Estimated by a model fitted to DFT

1. alpha-quartz O2Si, Se_O-V_Si: ML-predicted HSE association energy (energy released on pairing) for neutral pair from neutral constituents 6.75 eV